# Values estimated by a neural network for real and hypothetical materials

Formula  Method  Remark  Result
junction between β-(AlxGa1−x)2O3 (x = 0.25) and β-Al1.25In0.5Ga0.25O3, strained to β-Al0.25In0.25Ga1.5O3 (010)  an ML model of a dielectric-dependent hybrid+SOC  this method failed a lab check  CBM of β-Al1.25In0.5Ga0.25O3 relative to β-Al0.5Ga1.5O3 -0.02 eV
CaHfO3/Sr0.5Ca0.5Sn0.5Ti0.5O3 on LaScO3(001)  an ML model of a dielectric-dependent hybrid+SOC  this method failed a lab check  CBM of Sr0.5Ca0.5Sn0.5Ti0.5O3 relative to CaHfO3 -1.56 eV
junction between BaxCa1−xHfO3 (x = 0.5) and LaAlxSc1−xO3 (x = 0.5), strained to KNbO3 (001)  an ML model of a dielectric-dependent hybrid+SOC  this method failed a lab check  CBM of LaAl0.5Sc0.5O3 relative to Ba0.5Ca0.5HfO3 0.81 eV
junction between Y0.5Bi0.5Sc0.5In0.5O3 and BaHfxTi1−xO3 (x = 0.25), strained to LaAl0.25Sc0.75O3 (001)  an ML model of a dielectric-dependent hybrid+SOC  this method failed a lab check  CBM of BaHf0.25Ti0.75O3 relative to Y0.5Bi0.5Sc0.5In0.5O3 -1.68 eV
junction between KNbO3 and BaxSr1−xZrO3 (x = 0.5), strained to Ca0.5Pb0.5Zr0.5Hf0.5O3 (001)  an ML model of a dielectric-dependent hybrid+SOC  this method failed a lab check  CBM of Ba0.5Sr0.5ZrO3 relative to KNbO3 2.20 eV
junction between β-Al0.75In0.5Ga0.75O3 and β-(AlxGa1−x)2O3 (x = 0.375), strained to β-Al0.5Ga1.5O3 (−201)  an ML model of a dielectric-dependent hybrid+SOC  this method failed a lab check  CBM of β-Al0.75Ga1.25O3 relative to β-Al0.75In0.5Ga0.75O3 0.46 eV
KTaO3/LaScO3 on SrTiO3(001)  an ML model of a dielectric-dependent hybrid+SOC  this method failed a lab check  CBM of LaScO3 relative to KTaO3 2.69 eV
KNbO3/Ca0.5Pb0.5Zr0.5Sn0.5O3 on SrTiO3(001)  an ML model of a dielectric-dependent hybrid+SOC  this method failed a lab check  CBM of Ca0.5Pb0.5Zr0.5Sn0.5O3 relative to KNbO3 2.46 eV